{"compound": "Ti4Ru3Cu", "space_group": "Pmmm", "method": "ML-r2SCAN", "ε″ (interband, 0.75 eV)": 33.0}
{"compound": "GaNb₄GeTe₂", "space_group": "P2/m", "method": "ML-r²SCAN+rVV10", "ε″ (interband, 0.75 eV)": 29.5}
{"compound": "Cu₃PtBa₂Si₄", "space_group": "P4̄m2", "method": "ML-r2SCAN", "ε″ (interband, 0.75 eV)": 36.3}
{"compound": "Pd₃NiZr₃Ca", "space_group": "R3̄m", "method": "ML-r2SCAN", "ε″ (interband, 0.75 eV)": 47.1}
{"compound": "VZnCu2IrRh2", "space_group": "P3m1", "method": "ML-r2SCAN", "ε″ (interband, 0.75 eV)": 51.2}
{"compound": "InRhGd₄", "space_group": "F4̄3m", "method": "ML-r2SCAN", "ε″ (interband, 0.75 eV)": 49.3}
{"compound": "Mn₅VB₄", "space_group": "P4/m", "method": "ML-r2SCAN", "ε″ (interband, 0.75 eV)": 42.9}
{"compound": "Ag₃V₄Ba₃", "space_group": "C2/m", "method": "ML-r2SCAN", "ε″ (interband, 0.75 eV)": 30.4}
{"compound": "CuAs₃Ir₂Pd₉", "space_group": "P1̄", "method": "ML-r2SCAN", "ε″ (interband, 0.75 eV)": 62}
{"compound": "Bi₂SnMg₈", "space_group": "C2/m", "method": "ML-r2SCAN", "ε″ (interband, 0.75 eV)": 50.7}
{"compound": "Sn₃IrBa", "space_group": "R3m", "method": "ML-r2SCAN", "ε″ (interband, 0.75 eV)": 39.2}
{"compound": "AlIn₂Zr₅", "space_group": "Pbam", "method": "ML-r2SCAN", "ε″ (interband, 0.75 eV)": 56}
{"compound": "Al₄Sc₃Ge₄", "space_group": "R3", "method": "ML-r2SCAN", "ε″ (interband, 0.75 eV)": 45.5}
{"compound": "LuNb2Ga4Rh12N5", "space_group": "Fm-3m", "method": "ML-r2SCAN", "ε″ (interband, 0.75 eV)": 34.5}
{"compound": "Ru₁₀Bi₉Nb₆La₂₀", "space_group": "C2/m", "method": "ML-r2SCAN", "ε″ (interband, 0.75 eV)": 27.7}
{"compound": "IrAuGa2", "space_group": "Cmmm", "method": "ML-r2SCAN", "ε″ (interband, 0.75 eV)": 21.1}
{"compound": "In₄AuPd₃Ca₂", "space_group": "P4̄m2", "method": "ML-r2SCAN", "ε″ (interband, 0.75 eV)": 54}
{"compound": "Ga₆Cr₆Hf", "space_group": "Immm", "method": "ML-r2SCAN", "ε″ (interband, 0.75 eV)": 37.9}
{"compound": "La₄C₂Cu₅", "space_group": "C2/m", "method": "ML-r2SCAN", "ε″ (interband, 0.75 eV)": 40.8}
{"compound": "Ga₆CoTa₅", "space_group": "Immm", "method": "ML-r2SCAN", "ε″ (interband, 0.75 eV)": 49.5}
{"compound": "PtBiSb", "space_group": "F-43m", "method": "ML-r²SCAN+rVV10", "ε″ (interband, 0.75 eV)": 40.6}
{"compound": "CuPd₆Y", "space_group": "Fm3̄m", "method": "ML-r2SCAN", "ε″ (interband, 0.75 eV)": 49.6}
{"compound": "In₃Zr₉Mg₄K", "space_group": "P4/mmm", "method": "ML-r2SCAN", "ε″ (interband, 0.75 eV)": 38.8}
{"compound": "Rh₄Ca₃SrO₁₂", "space_group": "Im3̄", "method": "ML-r²SCAN+U", "ε″ (interband, 0.75 eV)": 5.5}
{"compound": "Mg2SbO3", "space_group": "Immm", "method": "ML-r2SCAN", "ε″ (interband, 0.75 eV)": 1.33}
{"compound": "Al2Ge3Pd21", "space_group": "R32", "method": "ML-r2SCAN", "ε″ (interband, 0.75 eV)": 57}
{"compound": "Ag₂GaZn₃TiCa₄", "space_group": "P2", "method": "ML-r2SCAN", "ε″ (interband, 0.75 eV)": 53}
{"compound": "Ti₂Si", "space_group": "P6̄2m", "method": "ML-r2SCAN", "ε″ (interband, 0.75 eV)": 36.4}
{"compound": "InMg₃Pt₂", "space_group": "Cmmm", "method": "ML-r2SCAN", "ε″ (interband, 0.75 eV)": 55}
{"compound": "Zn₉Cu₄Ca", "space_group": "I4/mcm", "method": "ML-r2SCAN", "ε″ (interband, 0.75 eV)": 82}
{"compound": "W₃Ni₃Sb₂", "space_group": "R32", "method": "ML-r2SCAN", "ε″ (interband, 0.75 eV)": 41.9}
{"compound": "Ni₄SrGe₂", "space_group": "P4₂/mnm", "method": "ML-r2SCAN", "ε″ (interband, 0.75 eV)": 48.7}